Estimated by a model fitted to DFT

Crystal & Functional & Remark & Result \\
\hline
hexagonal Ta$_3$AlC$_2$(0001) on a CdI2-type PdTe$_2$(0001) substrate & surrogate r2SCAN+rVV10 & - & work per unit area to separate the interface into two free surfaces 2.65 J m-2 \\
cubic TiRu(110) on a hexagonal Pd$_2$Ge(10$\bar{1}$0) substrate & surrogate r2SCAN+rVV10 & - & work per unit area to separate the interface into two free surfaces 4.07 J m-2 \\
cubic Fe(111) on a cubic LaSn$_3$(110) substrate & surrogate r2SCAN+rVV10 & - & work per unit area to separate the interface into two free surfaces 2.67 J m-2 \\
orthorhombic PtSi(101) on a TiSi$_2$(010) [Fddd] substrate & surrogate r2SCAN+rVV10 & - & work per unit area to separate the interface into two free surfaces 2.84 J m-2 \\
CoAl(110) on a NiSi(011) substrate & surrogate r2SCAN+rVV10 & this method has passed no lab check, and failed one on pairs that react & reversible work per unit area to separate the interface into two free surfaces 3.58 J m-2 \\
B1 LiF(100) on a tetragonal AcOBr(001) substrate & surrogate r2SCAN+rVV10 & - & work per unit area to separate the interface into two free surfaces 0.25 J m-2 \\
P6/mmm ZrB2(11-20) on R-3m Y2C(10-14) & surrogate r2SCAN+rVV10 & - & work per unit area to separate the interface into two free surfaces 2.87 J m-2 \\
cubic FeCo(110) on an orthorhombic CaCl$_2$(100) substrate & surrogate r2SCAN+rVV10 & this method failed a lab check: work of separation & work per unit area to separate the interface into two free surfaces 0.73 J m-2 \\
Pm-3m ZrIr3(111) on R-3c Fe2O3(01-12) & surrogate r2SCAN+rVV10 & this method failed a lab check: work of separation & work per unit area to separate the interface into two free surfaces 2.43 J m-2 \\
cubic ScB$_{12}$(110) on a cubic HfO$_2$(110) substrate & surrogate r2SCAN+rVV10 & this method failed a lab check: work of separation & work per unit area to separate the interface into two free surfaces 2.88 J m-2 \\
anti-K2NiF4-type Ca$_4$Bi$_2$O(001) on an orthorhombic Ag$_2$SiO$_3$(001) substrate & surrogate r2SCAN+rVV10 & - & work per unit area to separate the interface into two free surfaces 1.76 J m-2 \\
Sc(0001) on a ThO$_2$(111) substrate & surrogate r2SCAN+rVV10 & this method failed a lab check: a work of adhesion's change between two substrates & reversible work per unit area to separate the interface into two free surfaces 1.54 J m-2 \\
tetragonal BaHfN$_2$(001) on a cubic InSb(100) substrate & surrogate r2SCAN+rVV10 & - & work per unit area to separate the interface into two free surfaces 0.87 J m-2 \\
tetragonal Y$_2$BiO$_2$(103) on a hexagonal MoTe$_2$(0001) substrate & surrogate r2SCAN+rVV10 & this method failed a lab check: work of separation & work per unit area to separate the interface into two free surfaces 0.49 J m-2 \\
rhombohedral RbErO$_2$(0001) on an orthorhombic Ag$_2$SO$_4$(001) substrate & surrogate r2SCAN+rVV10 & - & work per unit area to separate the interface into two free surfaces 0.47 J m-2 \\
hexagonal SrPd$_5$(10$\bar{1}$0) on a monoclinic ZnSiO$_3$(100) substrate & surrogate r2SCAN+rVV10 & this method failed a lab check: work of separation & work per unit area to separate the interface into two free surfaces 2.04 J m-2 \\
orthorhombic CuTe(001) on a CdI2-type PdTe$_2$(0001) substrate & surrogate r2SCAN+rVV10 & - & work per unit area to separate the interface into two free surfaces 0.35 J m-2 \\
trigonal Nd$_2$O$_2$S(0001) on a rhombohedral NaInSe$_2$(11$\bar{2}$0) substrate & surrogate r2SCAN+rVV10 & - & work per unit area to separate the interface into two free surfaces 0.66 J m-2 \\
tetragonal ZrH$_2$(101) on a CsCl-type TiRe(110) substrate & surrogate r2SCAN+rVV10 & - & work per unit area to separate the interface into two free surfaces 3.51 J m-2 \\
tetragonal Ba$_2$CaWO$_6$(112) on a B3 BeTe(110) substrate & surrogate r2SCAN+rVV10 & - & work per unit area to separate the interface into two free surfaces 1.17 J m-2 \\
hexagonal Hf(10$\bar{1}$0) on a rhombohedral RbErS$_2$(10$\bar{1}$4) substrate & surrogate r2SCAN+rVV10 & this method failed a lab check: work of separation & work per unit area to separate the interface into two free surfaces 1.29 J m-2 \\
cubic YP(100) on an orthorhombic LaRhO$_3$(001) substrate & surrogate r2SCAN+rVV10 & this method failed a lab check: work of separation & work per unit area to separate the interface into two free surfaces 1.61 J m-2 \\
P-3m1 Ni2In3(01-11) on F-43m TmNiSb(110) & surrogate r2SCAN+rVV10 & this method failed a lab check: work of separation & work per unit area to separate the interface into two free surfaces 1.91 J m-2 \\
hexagonal Tb(10$\bar{1}$1) on a Fe2P-type Pd$_2$Si(10$\bar{1}$0) substrate & surrogate r2SCAN+rVV10 & - & work per unit area to separate the interface into two free surfaces 3.73 J m-2 \\